Estimated by a model fitted to DFT

Calculations on the O monovacancy adjacent to an extra F atom between lattice sites in α-quartz SiO2 with ML-HSE06 yield a reaction energy gain for v_O(+2) + F_i(-1) → v_O–F_i(+1) of 4.79 eV. Calculations on interstitially diffusing As in the +1 charge state in rhombohedral LiTaO3 with ML-r2SCAN yield a migration barrier of 0.96 eV. Calculations on Lu on Ga's site next to interstitial H in wurtzite GaN with ML-HSE06 yield a binding energy of the pair in charge state -1 of 0.58 eV. With estimated HSE06, we obtain for a complex of one Si atom in place of a host O atom and Mg substituting for Be at nearest-neighbour separation in bromellite (BeO) (remark: shallow levels aren't counted) a transition level for +1/0 relative to the VBM of 3.56 eV. With surrogate r2SCAN, we obtain for Mn in interstitial configuration, q = -1 in SiGe (ordered zinc-blende) a migration barrier of 0.67 eV. With ML-predicted HSE06, we obtain for the nearest-neighbour configuration of the Hf-on-Mg substitution and Ge occupying one Mg site in rock-salt MgO (remark: shallow levels aren't counted) a -1/-2 level, VBM-referenced of 6.1 eV. With estimated HSE06, we obtain for Bi on Ge's site next to N on Ge's site in germanium a binding energy of the complex formed via Bi_Ge(+1) + N_Ge(-1) → Bi_Ge–N_Ge(0) of 1.32 eV. Calculations on an empty B lattice site and Fe on the B sublattice side by side in bulk hexagonal BN with surrogate HSE06 yield a fixed-charge binding energy (q = -2) of 1.87 eV. With surrogate HSE06, we obtain for an O atom at an interstitial site beside interstitial Ni in silicon a pair binding energy (Ni_i(0) + O_i(0) → Ni_i–O_i(0)) of 0.36 eV. With surrogate HSE06, we obtain for a nearest-neighbor pair of Mg substituting for Al and Cd on the Al site in alpha-Al2O3 in R-3c a complex binding energy, Cd_Al(0) + Mg_Al(-1) → Cd_Al–Mg_Al(-1) of 0.22 eV. With ML-estimated r2SCAN, we obtain for interstitially diffusing Ge [+4] in bixbyite In2O3 a migration barrier of 1.48 eV. With ML-estimated HSE06, we obtain for I on the O sublattice adjacent to the H_i defect in m-HfO2 (remark: shallow levels aren't counted) a (+6/+4) level measured from the valence band maximum of 0.21 eV. Calculations on the +2 state of S(i) in Y2O3 (bixbyite) with ML-predicted r2SCAN yield an energy barrier for diffusion (excluding formation) of 1.66 eV. Calculations on Mo on Ga's site next to interstitial Fe in β-Ga2O3 in C2/m with ML-estimated HSE06 (remark: shallow levels aren't counted) yield a +3/+2 level, VBM-referenced of 1.75 eV. Calculations on interstitial Br atoms [-1] in WS2 (bulk 2H) with ML-predicted r2SCAN yield a migration barrier of 1.02 eV. With ML-estimated HSE06, we obtain for F at a site normally held by O with a single O interstitial as its nearest neighbour in baddeleyite (ZrO2) (remark: shallow levels aren't counted) a transition level above valence band (+1/-1) of 1.95 eV.